ML-DD-RSH-CAM gives W on Ta's site in GaTaO4 (P2/c) (remark: further charges may be stable) a trap level E_t − E_v (+/0) of 4.24 eV.